Learned estimates of DFT results for materials that may not exist (not simulated directly)

ML-r2SCAN+rVV10 run on ZrC(100)/1L ZrS3 finished: work of adhesion W_adh for rigid separation = 0.58 J/m2
ML-r2SCAN+rVV10 run on glassy B-H (17 at.% H, balance B, 2.080 g/cc) (remark: a learned potential made the glass) finished: E = 262 GPa
ML-DD-r2SCANH with spin-orbit coupling run on rhombohedral AgCa3Mg3S7SeY (space group R3m) finished: estimated energy band gap = 3.19 eV
ML-r2SCAN run on triclinic SnTe3Tl2 (space group P-1) finished: bulk modulus = 14.4 GPa